Q: What does ML-r2SCAN+rVV10 give for CsAl<sub>5</sub>Te<sub>8</sub> (space group No. 111) (remark: without LO-TO splitting)?
A: The highest zone-center phonon is 378 cm-1.

Task: estimate the ML-r2SCAN result for ScZr<sub>6</sub>In (space group No. 123) (remark: without LO-TO splitting).
Answer: highest zone-center phonon 214 cm-1

Task: estimate the ML-r2SCAN result for BaCaMg (space group No. 8) (remark: without LO-TO splitting).
Answer: highest zone-center phonon 193 cm-1

Q: What does ML-r2SCAN give for BaSb(SeO3)2Cl (space group Cmc21) (remark: without LO-TO splitting)?
A: The highest zone-center phonon is 842 cm-1.

Q: What does ML-r2SCAN give for Gd<sub>2</sub>Lu<sub>4</sub>PbO<sub>10</sub> (space group No. 57) (remark: without LO-TO splitting)?
A: The highest zone-center phonon is 672 cm-1.

Q: What does ML-r2SCAN+U give for TiNbV<sub>4</sub>FeO<sub>16</sub> (space group No. 4) (remark: without LO-TO splitting)?
A: The highest zone-center phonon is 1041 cm-1.

Q: What does ML-r2SCAN give for CaAu<sub>3</sub> (space group No. 221) (remark: without LO-TO splitting)?
A: The highest zone-center phonon is 175 cm-1.

Q: What does ML-r2SCAN give for La<sub>3</sub>MgAlSe<sub>7</sub> (space group No. 173) (remark: without LO-TO splitting)?
A: The highest zone-center phonon is 390 cm-1.

Task: estimate the ML-r2SCAN+U result for Co<sub>2</sub>FeSbO<sub>6</sub> (space group No. 14) (remark: without LO-TO splitting).
Answer: highest zone-center phonon 702 cm-1

Q: What does ML-r2SCAN give for LaCu<sub>5</sub>Ge<sub>2</sub>S<sub>8</sub> (space group No. 62) (remark: without LO-TO splitting)?
A: The highest zone-center phonon is 413 cm-1.

Q: What does ML-r2SCAN+rVV10 give for Ga7Te10 (space group R32) (remark: without LO-TO splitting)?
A: The highest zone-center phonon is 250 cm-1.

Task: estimate the ML-r2SCAN result for Ba<sub>4</sub>Li<sub>6</sub>SnW<sub>6</sub>O<sub>27</sub> (space group No. 15) (remark: without LO-TO splitting).
Answer: highest zone-center phonon 922 cm-1